MoSeS in P63mc, Nb on Mo's site, in the growth that favours it most
functional: ML-r2SCAN+rVV10 with HSE06 band edges
remark: further charges may be stable
defect formation energy at mid-gap: -0.35 eV

InS in Pnnm, no. 58, Fe_In
functional: an ML model of the study of a defect (r2SCAN, against HSE06's band edges)
remark: further charges may be stable
defect formation enthalpy at mid-gap EF under the growth conditions most favourable to the defect: 1.40 eV

BeZnTe2 in I-42d, no. 122, Zn_i, under the most favorable growth conditions for the defect
functional: ML-r2SCAN+rVV10 with HSE06 band edges
remark: further charges may be stable
defect formation energy at mid-gap: 3.14 eV

Ga2Hg3O6 in I4/mmm, no. 139, Ga_i, under the most favorable growth conditions for the defect
functional: ML-r2SCAN with HSE06 band edges
remark: further charges may be stable
defect formation energy at mid-gap: 1.51 eV

CuLiO in I4/mmm, no. 139, N_O, under the most favorable growth conditions for the defect
functional: ML-r2SCAN with HSE06 band edges
remark: further charges may be stable
defect formation energy at mid-gap: 3.14 eV

cation-ordered wurtzite WZn3N4, substitutional vanadium impurity at the tungsten site
functional: an ML model of the study of a defect (r2SCAN, against HSE06's band edges, with one trapped carrier's self-interaction removed)
remark: further charges may be stable
defect formation enthalpy at mid-gap EF under the growth conditions most favourable to the defect: 1.19 eV

MgHgSi2As4 in I-4, no. 82, Rh_Si
functional: an ML model of the study of a defect (r2SCAN, against HSE06's band edges)
remark: further charges may be stable
defect formation enthalpy at mid-gap EF under the growth conditions most favourable to the defect: 2.56 eV

MgTb2S4 in Cmc2_1, no. 36, Si_S, under the most favorable growth conditions for the defect
functional: ML-r2SCAN with HSE06 band edges
remark: further charges may be stable
defect formation energy at mid-gap: 2.06 eV

Ba2InSbO6 in Fm-3m, C on O's site, in the growth that favours it most
functional: ML-r2SCAN with HSE06 band edges
remark: further charges may be stable
defect formation energy at mid-gap: 3.73 eV

BaIn2O4 in P21/m, F on O's site, in the growth that favours it most
functional: ML-r2SCAN with HSE06 band edges
remark: further charges may be stable
defect formation energy at mid-gap: -0.27 eV

weberite-type TaY3O7 in C222_1, no. 20, Zr_Y, under the most favorable growth conditions for the defect
functional: ML-r2SCAN with HSE06 band edges
remark: further charges may be stable
defect formation energy at mid-gap: -0.87 eV

Zn2SF2 in I4/mmm, no. 139, F_i, under the most favorable growth conditions for the defect
functional: ML-r2SCAN with HSE06 band edges
remark: further charges may be stable
defect formation energy at mid-gap: 0.82 eV

Ga2MgSiAs4 in I-42m, no. 121, Fe_Si, under the most favorable growth conditions for the defect
functional: ML-r2SCAN with HSE06 band edges
remark: further charges may be stable
defect formation energy at mid-gap: 1.35 eV

Mg2SiO4 in Pnma, no. 62, V_Mg, under the most favorable growth conditions for the defect
functional: ML-r2SCAN with HSE06 band edges
remark: further charges may be stable
defect formation energy at mid-gap: 1.33 eV

InZnAsTe in R3m, no. 160, Cd_In, under the most favorable growth conditions for the defect
functional: ML-r2SCAN+rVV10 with HSE06 band edges
remark: further charges may be stable
defect formation energy at mid-gap: 0.29 eV

AgNiSbO3 in P212121, Sr on Ag's site, in the growth that favours it most
functional: ML-r2SCAN with HSE06 band edges
remark: further charges may be stable
defect formation energy at mid-gap: 1.75 eV